{"formula": "Ti8ZnSn2SbPd", "sg": "#35", "xc": "ML-r²SCAN", "resistivity scaling figure of merit ρλ for the best axis [×10⁻¹⁶ Ω m²]": 20.3}
{"formula": "ZnRh6Ga", "sg": "#12", "xc": "ML-r²SCAN", "resistivity scaling figure of merit ρλ for the best axis [×10⁻¹⁶ Ω m²]": 10.9}
{"formula": "Ga3ZnV4Ca2", "sg": "#115", "xc": "ML-r²SCAN", "resistivity scaling figure of merit ρλ for the best axis [×10⁻¹⁶ Ω m²]": 22.5}
{"formula": "AuTi3La2Ge4", "sg": "#115", "xc": "ML-r²SCAN", "resistivity scaling figure of merit ρλ for the best axis [×10⁻¹⁶ Ω m²]": 30.0}
{"formula": "SPt3Ga2", "sg": "P63/mmc", "xc": "ML-r²SCAN", "resistivity scaling figure of merit ρλ for the best axis [×10⁻¹⁶ Ω m²]": 16.8}
{"formula": "Al4CuNi3Y2", "sg": "#115", "xc": "ML-r²SCAN", "resistivity scaling figure of merit ρλ for the best axis [×10⁻¹⁶ Ω m²]": 8.3}
{"formula": "GaZnV6", "sg": "#38", "xc": "ML-r²SCAN", "resistivity scaling figure of merit ρλ for the best axis [×10⁻¹⁶ Ω m²]": 16.9}
{"formula": "GaRhY3", "sg": "#69", "xc": "ML-r²SCAN", "resistivity scaling figure of merit ρλ for the best axis [×10⁻¹⁶ Ω m²]": 20.7}
{"formula": "Ti3Ni2Cu", "sg": "Fddd", "xc": "ML-r²SCAN", "resistivity scaling figure of merit ρλ for the best axis [×10⁻¹⁶ Ω m²]": 13.0}
{"formula": "AlPd2Y5", "sg": "#140", "xc": "ML-r²SCAN", "resistivity scaling figure of merit ρλ for the best axis [×10⁻¹⁶ Ω m²]": 24.4}
{"formula": "GaFe2La", "sg": "#51", "xc": "ML-r²SCAN", "resistivity scaling figure of merit ρλ for the best axis [×10⁻¹⁶ Ω m²]": 16.0}
{"formula": "Au2PtSr6", "sg": "#14", "xc": "ML-r²SCAN", "resistivity scaling figure of merit ρλ for the best axis [×10⁻¹⁶ Ω m²]": 38.3}
{"formula": "TaPtCu", "sg": "Imm2", "xc": "ML-r²SCAN", "resistivity scaling figure of merit ρλ for the best axis [×10⁻¹⁶ Ω m²]": 6.36}
{"formula": "ZrTi2Pd3", "sg": "P4/mmm", "xc": "ML-r²SCAN", "resistivity scaling figure of merit ρλ for the best axis [×10⁻¹⁶ Ω m²]": 8.6}
{"formula": "RuDySi", "sg": "#62", "xc": "ML-r²SCAN", "resistivity scaling figure of merit ρλ for the best axis [×10⁻¹⁶ Ω m²]": 11.5}
{"formula": "Sr3Ni2Ga4", "sg": "C2/m", "xc": "ML-r²SCAN", "resistivity scaling figure of merit ρλ for the best axis [×10⁻¹⁶ Ω m²]": 13.6}
{"formula": "MgSr6Si2", "sg": "#71", "xc": "ML-r²SCAN", "resistivity scaling figure of merit ρλ for the best axis [×10⁻¹⁶ Ω m²]": 48.0}
{"formula": "Ni2ScGaGe2", "sg": "#164", "xc": "ML-r²SCAN", "resistivity scaling figure of merit ρλ for the best axis [×10⁻¹⁶ Ω m²]": 11.2}
{"formula": "Co4YSiB5", "sg": "#137", "xc": "ML-r²SCAN", "resistivity scaling figure of merit ρλ for the best axis [×10⁻¹⁶ Ω m²]": 22.8}
{"formula": "Sr2Zr3Ga8TeAu5", "sg": "#164", "xc": "ML-r²SCAN", "resistivity scaling figure of merit ρλ for the best axis [×10⁻¹⁶ Ω m²]": 20.0}
{"formula": "Pd3Mo6FeAl2", "sg": "#162", "xc": "ML-r²SCAN", "resistivity scaling figure of merit ρλ for the best axis [×10⁻¹⁶ Ω m²]": 15.3}
{"formula": "Ir2SrC2", "sg": "#139", "xc": "ML-r²SCAN", "resistivity scaling figure of merit ρλ for the best axis [×10⁻¹⁶ Ω m²]": 23.4}
{"formula": "InAl3Y7La4", "sg": "#139", "xc": "ML-r²SCAN", "resistivity scaling figure of merit ρλ for the best axis [×10⁻¹⁶ Ω m²]": 26.6}
{"formula": "PtAu5Pd6", "sg": "Immm", "xc": "ML-r²SCAN", "resistivity scaling figure of merit ρλ for the best axis [×10⁻¹⁶ Ω m²]": 9.5}
{"formula": "Mn5Sc4CS10", "sg": "#119", "xc": "ML-r²SCAN", "resistivity scaling figure of merit ρλ for the best axis [×10⁻¹⁶ Ω m²]": 49.2}
{"formula": "Zr2BiSc6S3", "sg": "#12", "xc": "ML-r²SCAN", "resistivity scaling figure of merit ρλ for the best axis [×10⁻¹⁶ Ω m²]": 22.7}
{"formula": "ZrCoB4", "sg": "Pbam", "xc": "ML-r²SCAN", "resistivity scaling figure of merit ρλ for the best axis [×10⁻¹⁶ Ω m²]": 16.4}
{"formula": "Sr4ScZn2", "sg": "R-3m", "xc": "ML-r²SCAN", "resistivity scaling figure of merit ρλ for the best axis [×10⁻¹⁶ Ω m²]": 30.7}
{"formula": "Bi2Sn2W", "sg": "#63", "xc": "ML-r2SCAN+rVV10", "resistivity scaling figure of merit ρλ for the best axis [×10⁻¹⁶ Ω m²]": 15.3}
{"formula": "NiCa6Sr", "sg": "#15", "xc": "ML-r²SCAN", "resistivity scaling figure of merit ρλ for the best axis [×10⁻¹⁶ Ω m²]": 27.6}
{"formula": "ZnCrTe3", "sg": "#12", "xc": "ML-r2SCAN+rVV10", "resistivity scaling figure of merit ρλ for the best axis [×10⁻¹⁶ Ω m²]": 32.0}
{"formula": "Au8Rh4SnTa3", "sg": "#9", "xc": "ML-r²SCAN", "resistivity scaling figure of merit ρλ for the best axis [×10⁻¹⁶ Ω m²]": 19.6}